Estimated by a model fitted to DFT

{"formula": "film of cubic perovskite RbCaF₃ (100) on B3 AlSb (100)", "xc": "estimated r2SCAN+rVV10", "ideal work of separation [J m⁻²]": 0.87}
{"formula": "film of orthorhombic BaAg₂ (011) on trigonal SrMg₂Sb₂ (101̄1)", "xc": "estimated r2SCAN+rVV10", "remark": "this method failed a lab check: work of separation", "ideal work of separation [J m⁻²]": 0.73}
{"formula": "V(110) on NbO(110) (niobium monoxide structure)", "xc": "estimated r2SCAN+rVV10", "remark": "this method has passed no lab check, and failed one on pairs that react", "ideal work of separation [J m⁻²]": 4.08}
{"formula": "film of β-Li₃Sb (111) on tetragonal TlSe (100)", "xc": "estimated r2SCAN+rVV10", "ideal work of separation [J m⁻²]": 0.81}
{"formula": "Pm-3m HfIr3(110) on Fm-3m Tl2PtCl6(110)", "xc": "estimated r2SCAN+rVV10", "remark": "this method failed a lab check: work of separation", "ideal work of separation [J m⁻²]": 1.87}
{"formula": "film of cubic ScAl₃ (100) on AlB2-type ThNi₂ (101̄1)", "xc": "estimated r2SCAN+rVV10", "ideal work of separation [J m⁻²]": 3.19}
{"formula": "film of B2 PrCd (110) on tetragonal CaHCl (001)", "xc": "estimated r2SCAN+rVV10", "remark": "this method failed a lab check: work of separation", "ideal work of separation [J m⁻²]": 0.39}
{"formula": "Pbcn Mo2C(010) on Fm-3m YH2(110)", "xc": "estimated r2SCAN+rVV10", "ideal work of separation [J m⁻²]": 2.87}
{"formula": "P-3m1 BaMg2P2(0001) on P-3m1 Ge2Sb2Te5(0001)", "xc": "estimated r2SCAN+rVV10", "ideal work of separation [J m⁻²]": 0.56}
{"formula": "Sr (001) in contact with YTaO₄ (010)", "xc": "estimated r2SCAN+rVV10", "remark": "this method failed a lab check: a work of adhesion's change between two substrates", "ideal work of separation [J m⁻²]": 0.87}
{"formula": "film of cubic Pd₃Sn (100) on hexagonal Ti₂AlC (0001)", "xc": "estimated r2SCAN+rVV10", "ideal work of separation [J m⁻²]": 4.8}
{"formula": "film of cubic MgAu (100) on face-centered cubic Al (110)", "xc": "estimated r2SCAN+rVV10", "ideal work of separation [J m⁻²]": 2.34}
{"formula": "Pnma IrSi(101) on Pnma SnS(100)", "xc": "estimated r2SCAN+rVV10", "remark": "this method failed a lab check: work of separation", "ideal work of separation [J m⁻²]": 0.75}
{"formula": "Pm-3n Cr3Si(110) on Pm-3m TbZn(111)", "xc": "estimated r2SCAN+rVV10", "ideal work of separation [J m⁻²]": 3.88}
{"formula": "film of tetragonal ZrS (001) on tetragonal TiGa₃ (112)", "xc": "estimated r2SCAN+rVV10", "ideal work of separation [J m⁻²]": 1.61}
{"formula": "film of hexagonal MoTe₂ (0001) on orthorhombic OsP₂ (010)", "xc": "estimated r2SCAN+rVV10", "ideal work of separation [J m⁻²]": 0.45}